Estimated by a model fitted to DFT

compound	functional	remark	result
P63/mmc Er(0001) on P3121 BeF2(10-11)	surrogate r2SCAN+rVV10	this method failed a lab check: work of separation	work of separation per unit area 1.3 J m⁻²
CrB-type NiB(111)/tetragonal CuAl₂(211) junction	surrogate r2SCAN+rVV10	-	work of separation per unit area 2.7 J m⁻²
cubic AgCl(100)/cubic Co₃O₄(100) junction	surrogate r2SCAN+rVV10	-	work of separation per unit area 1.3 J m⁻²
cubic Co₂MnSi(110)/hexagonal BN(0001) junction	surrogate r2SCAN+rVV10	this method failed a lab check: work of separation	work of separation per unit area 0.4 J m⁻²
orthorhombic HfTe₅(010)/trigonal Nd₂O₂S(0001) junction	surrogate r2SCAN+rVV10	this method failed a lab check: work of separation	work of separation per unit area 0.3 J m⁻²
tetragonal Pt₂Si(101)/orthorhombic BaCO₃(100) junction	surrogate r2SCAN+rVV10	this method failed a lab check: work of separation	work of separation per unit area 0.6 J m⁻²
monoclinic HfTe₃(001)/tetragonal SnO(001) junction	surrogate r2SCAN+rVV10	this method failed a lab check: work of separation	work of separation per unit area 0.3 J m⁻²
orthorhombic KO(110)/trigonal SnS₂(0001) junction	surrogate r2SCAN+rVV10	-	work of separation per unit area 0.5 J m⁻²
tetragonal CsAgO(110)/trigonal HfS₂(0001) junction	surrogate r2SCAN+rVV10	-	work of separation per unit area 0.4 J m⁻²
orthorhombic RuAs₂(010)/orthorhombic TlF(100) junction	surrogate r2SCAN+rVV10	-	work of separation per unit area 0.4 J m⁻²
pyrite-type PdAs₂(110)/tetragonal CdSnP₂(110) junction	surrogate r2SCAN+rVV10	this method failed a lab check: work of separation	work of separation per unit area 1.3 J m⁻²
hexagonal Y₅Ge₃(101̄0)/cubic GaSb(110) junction	surrogate r2SCAN+rVV10	this method failed a lab check: work of separation	work of separation per unit area 1.9 J m⁻²
hexagonal Y₅Ge₃(0001)/MAX-phase V₂GaC(0001) junction	surrogate r2SCAN+rVV10	-	work of separation per unit area 3.3 J m⁻²
B2 TbZn(111)/trigonal Ni₂In₃(0001) junction	surrogate r2SCAN+rVV10	-	work of separation per unit area 2.6 J m⁻²
tetragonal Nb₅Se₄(110)/monoclinic Pt₅Se₄(001) junction	surrogate r2SCAN+rVV10	-	work of separation per unit area 1.1 J m⁻²
γ-Ni(111)/cubic SrTe(100) junction	surrogate r2SCAN+rVV10	this method failed a lab check: work of separation	work of separation per unit area 1.3 J m⁻²
marcasite-type NiSb₂(010)/tetragonal NbP(103) junction	surrogate r2SCAN+rVV10	-	work of separation per unit area 1.3 J m⁻²
orthorhombic OsP₂(010)/orthorhombic LaYO₃(110) junction	surrogate r2SCAN+rVV10	-	work of separation per unit area 1.6 J m⁻²
V(110)/Sc-terminated ScB₂(112̄1) interface	surrogate r2SCAN+rVV10	this method has passed no lab check, and failed one on pairs that react	interface separation energy 3.1 J m⁻²
AgMg(110)/Si-terminated CoSi(111) interface	surrogate r2SCAN+rVV10	this method has passed no lab check, and failed one on pairs that react	interface separation energy 2.5 J m⁻²
orthorhombic Fe₃Al₂Si₄(001)/γ-Ni(100) junction	surrogate r2SCAN+rVV10	-	work of separation per unit area 4.7 J m⁻²
cubic InP(111)A/α-BaCu₂Se₂(101) junction	surrogate r2SCAN+rVV10	-	work of separation per unit area 1.3 J m⁻²
P63/mcm Hf5Si3(10-11) on Fm-3m Au(110)	surrogate r2SCAN+rVV10	-	work of separation per unit area 3.8 J m⁻²
L12-ordered CuAu₃(111)/cubic LaB₆(111) junction	surrogate r2SCAN+rVV10	-	work of separation per unit area 2 J m⁻²
monoclinic TaSb₂(001)/cubic ZnTe(110) junction	surrogate r2SCAN+rVV10	this method failed a lab check: work of separation	work of separation per unit area 1.2 J m⁻²
F-43m TbNiSb(110) on Fm-3m Cs2GeF6(110)	surrogate r2SCAN+rVV10	-	work of separation per unit area 0.8 J m⁻²
P63/mmc Ti2AlC(0001) on P42/mnm MoO2(101)	surrogate r2SCAN+rVV10	-	work of separation per unit area 4.2 J m⁻²
Re(0001)/polar orthorhombic hafnia-type HfO₂(110) interface	surrogate r2SCAN+rVV10	this method failed a lab check: a work of adhesion's change between two substrates	interface separation energy 1.9 J m⁻²
tetragonal NbRu(101)/cubic ScPdSb(100) junction	surrogate r2SCAN+rVV10	this method failed a lab check: work of separation	work of separation per unit area 2.5 J m⁻²
tetragonal WB(001)/tetragonal BaNb₄O₆(001) junction	surrogate r2SCAN+rVV10	-	work of separation per unit area 1.6 J m⁻²
cubic Ge(100)/monoclinic Cu₂SiSe₃(010) junction	surrogate r2SCAN+rVV10	-	work of separation per unit area 0.9 J m⁻²
Pm-3m MgPd(100) on P63/mmc Ta2AlC(0001)	surrogate r2SCAN+rVV10	-	work of separation per unit area 4.3 J m⁻²